Ga2P3O9F3 (space group P63/m) was studied in ML-r2SCAN, where its DOS effective mass m*_DOS (holes) equals 17.5 m₀.
Within ML-r2SCAN, FrNaNbF6 (space group P-31c) is found to have a DOS effective mass m*_DOS (holes) of 21.9 m₀.
Rb8Hg11P6S30 (space group P-3m1) was studied in ML-r2SCAN, where its DOS effective mass m*_DOS (holes) equals 4.3 m₀.
Within ML-r2SCAN, NaLiHfS3 (space group P21/m) is found to have a DOS effective mass m*_DOS (holes) of 2.46 m₀.
Within ML-r2SCAN, CoSbO3 (space group R3m) is found to have a DOS effective mass m*_DOS (holes) of 9.5 m₀.
Within ML-r2SCAN, ZnGaGeN3 (space group Cc) is found to have a DOS effective mass m*_DOS (holes) of 1.92 m₀.
Within ML-r2SCAN, Na3TeHSe3 (space group Cmc21) is found to have a DOS effective mass m*_DOS (holes) of 3.31 m₀.
Cs7Li10Tc7I43Br2 (space group P21) was studied in ML-r²SCAN+rVV10, where its DOS effective mass m*_DOS (holes) equals 2.97 m₀.